Surrogate-model predictions

{"compound": "orthorhombic FeP2(010) covered by rhombohedral Cr2O3(01-12)", "method": "ML-predicted r2SCAN+rVV10", "interfacial work of separation [J/m²]": 1.67}
{"compound": "tetragonal CuAu(001) covered by cubic Pd(111)", "method": "ML-predicted r2SCAN+rVV10", "interfacial work of separation [J/m²]": 3.79}
{"compound": "cubic SrMg(110) covered by hexagonal ZrTe(11-20)", "method": "ML-predicted r2SCAN+rVV10", "interfacial work of separation [J/m²]": 1.19}
{"compound": "orthorhombic Ca2SnO4(010) covered by trigonal Nd2O2S(0001)", "method": "ML-predicted r2SCAN+rVV10", "interfacial work of separation [J/m²]": 1.38}